# Approximate values from a learned model for possibly hypothetical materials

According to ML-r²SCAN, trigonal CeY9Zn3B4C (No. 164) has a reflectance (650 nm) of 48.7 %.

At the ML-r²SCAN level, orthorhombic SnRhV3 (No. 65) shows a reflectance (650 nm) of 56.3 %.

At the ML-r²SCAN level, triclinic Co2Pd2Pt5 (No. 2) shows a reflectance (650 nm) of 71.6 %.

At the ML-r²SCAN level, tetragonal Ti2Nb14Ga7FeGe16 (No. 107) shows a reflectance (650 nm) of 52.2 %.

At the ML-r²SCAN level, hexagonal Co6AuIn (No. 187) shows a reflectance (650 nm) of 65.8 %.

According to ML-r²SCAN, orthorhombic CuTiFe2 (No. 63) has a reflectance (650 nm) of 56.8 %.

At the ML-r²SCAN level, hexagonal Zr4CReN2 (No. 187) shows a reflectance (650 nm) of 52.2 %.

According to ML-r²SCAN, orthorhombic ordered Ba0.5Ca0.5N2 (No. 71) has a reflectance (650 nm) of 59.7 %.

At the ML-r²SCAN level, hexagonal SrY3GaPd3 (No. 191) shows a reflectance (650 nm) of 57.5 %.

At the ML-r²SCAN level, rhombohedral Co8CuSiNi25Os (No. 160) shows a reflectance (650 nm) of 67.8 %.

According to ML-r²SCAN, Pa2In4P3O14 (R3m) has a reflectance (650 nm) of 14.6 %.

According to ML-r²SCAN, orthorhombic YRuAgAu (No. 47) has a reflectance (650 nm) of 57.2 %.

According to ML-r²SCAN, orthorhombic Ca2Ir5La4 (No. 69) has a reflectance (650 nm) of 52.4 %.

At the ML-r²SCAN level, ZrTi2NbN4 (P2/m) shows a reflectance (650 nm) of 87.9 %.

According to ML-r²SCAN, rhombohedral Y3BaC (No. 167) has a reflectance (650 nm) of 41.4 %.

According to ML-r²SCAN, rhombohedral Zr6TaGa (No. 166) has a reflectance (650 nm) of 59.8 %.

At the ML-r²SCAN level, PdLiRhIr (F-43m) shows a reflectance (650 nm) of 75.9 %.

According to ML-r²SCAN, orthorhombic BaLa3Cu4Ge4Pt8 (No. 35) has a reflectance (650 nm) of 52.4 %.

At the ML-r²SCAN level, rhombohedral PdIr8Zn6 (No. 148) shows a reflectance (650 nm) of 65.3 %.

According to ML-r²SCAN, monoclinic Hf2Ag2Ga (No. 12) has a reflectance (650 nm) of 55.5 %.

According to ML-r²SCAN, rhombohedral Sc3VRu4 (No. 166) has a reflectance (650 nm) of 58.7 %.

According to ML-r²SCAN, rhombohedral PrMg2Ni9 (No. 166) has a reflectance (650 nm) of 64.2 %.

According to ML-r²SCAN+rVV10, tetragonal Na3La4SbMo5O10 (No. 115) has a reflectance (650 nm) of 31.6 %.

At the ML-r²SCAN level, cubic Ta4MgGa12 (No. 229) shows a reflectance (650 nm) of 55.3 %.